According to ML-r2SCAN, crystalline Nb3AlN4 on amorphous HfSiO4 with 4.5 O/nm² between them (remark: a learned potential made the glass; this method failed a lab check) has an effective gate work function φm,eff of 4.8 eV.

At the ML-r2SCAN level, the a-HfO2–Bi3Ti interface (remark: a learned potential made the glass; this method failed a lab check) shows an effective gate work function φm,eff of 4.0 eV.

According to ML-r2SCAN, the a-ZrO2–Hf3Au interface (remark: a learned potential made the glass; this method failed a lab check) has an effective gate work function φm,eff of 3.7 eV.

At the ML-r2SCAN level, the a-ZrO2–SnZr interface (remark: a learned potential made the glass; this method failed a lab check) shows an effective gate work function φm,eff of 3.8 eV.

At the ML-r2SCAN level, BaTa on amorphous HfO2 (remark: a learned potential made the glass; this method failed a lab check) shows an effective gate work function φm,eff of 3.3 eV.

At the ML-r2SCAN level, the a-HfSiO4–Re interface, with 7 O/nm² at the interface (remark: a learned potential made the glass; this method failed a lab check) shows an effective gate work function φm,eff of 5.2 eV.

According to ML-r2SCAN, crystalline Rh3VN4 on amorphous Al2O3 (remark: a learned potential made the glass; this method failed a lab check) has an effective gate work function φm,eff of 4.3 eV.

At the ML-r2SCAN level, the a-HfO2–largely disordered CdTa interface, with 4.5 O/nm² at the interface (remark: a learned potential made the glass; this method failed a lab check) shows an effective gate work function φm,eff of 4.0 eV.

According to ML-r2SCAN, BiNb on amorphous SiO2 (remark: a learned potential made the glass; this method failed a lab check) has an effective gate work function φm,eff of 4.2 eV.

According to ML-r2SCAN, the a-HfSiO4–Fe3Ca interface, with 2 O/nm² at the interface (remark: a learned potential made the glass; this method failed a lab check) has an effective gate work function φm,eff of 3.8 eV.

At the ML-r2SCAN level, the a-ZrO2–largely disordered Al3Pt interface, with 2 O/nm² at the interface (remark: a learned potential made the glass; this method failed a lab check) shows an effective gate work function φm,eff of 3.6 eV.

At the ML-r2SCAN level, Bi on amorphous SiO2 (remark: a learned potential made the glass; this method failed a lab check) shows an effective gate work function φm,eff of 4.0 eV.

At the ML-r2SCAN level, CoNi on amorphous HfSiO4 (remark: a learned potential made the glass; this method failed a lab check) shows an effective gate work function φm,eff of 4.5 eV.

According to ML-r2SCAN, the a-ZrO2–Zr3Pt interface (remark: a learned potential made the glass; this method failed a lab check) has an effective gate work function φm,eff of 3.7 eV.

According to ML-r2SCAN, crystalline W3YN4 on amorphous HfSiO4 with 4.5 O/nm² between them (remark: a learned potential made the glass; this method failed a lab check) has an effective gate work function φm,eff of 4.6 eV.

At the ML-r2SCAN level, the a-Al2O3–WZr interface (remark: a learned potential made the glass; this method failed a lab check) shows an effective gate work function φm,eff of 3.7 eV.

According to ML-r2SCAN, the a-Al2O3–largely disordered Zr3Ti interface, with 4.5 O/nm² at the interface (remark: a learned potential made the glass; this method failed a lab check) has an effective gate work function φm,eff of 3.6 eV.

According to ML-r2SCAN, the a-SiO2–largely disordered PbRh interface (remark: a learned potential made the glass; this method failed a lab check) has an effective gate work function φm,eff of 4.0 eV.

According to ML-r2SCAN, crystalline AgTi on amorphous HfSiO4 (remark: a learned potential made the glass; this method failed a lab check) has an effective gate work function φm,eff of 4.0 eV.

According to ML-r2SCAN, the a-HfO2–crystalline Cu3La interface, with 2 O/nm² at the interface (remark: a learned potential made the glass; this method failed a lab check) has an effective gate work function φm,eff of 3.6 eV.

According to ML-r2SCAN, the a-ZrO2–crystalline Hf3TiC4 interface, with 2 O/nm² at the interface (remark: a learned potential made the glass; this method failed a lab check) has an effective gate work function φm,eff of 3.5 eV.

According to ML-r2SCAN, the a-ZrO2–AgHf interface (remark: a learned potential made the glass; this method failed a lab check) has an effective gate work function φm,eff of 3.7 eV.

At the ML-r2SCAN level, the a-HfO2–Co3Au interface, with 7 O/nm² at the interface (remark: a learned potential made the glass; this method failed a lab check) shows an effective gate work function φm,eff of 5.5 eV.

At the ML-r2SCAN level, HfPt on amorphous HfO2 (remark: a learned potential made the glass; this method failed a lab check) shows an effective gate work function φm,eff of 3.6 eV.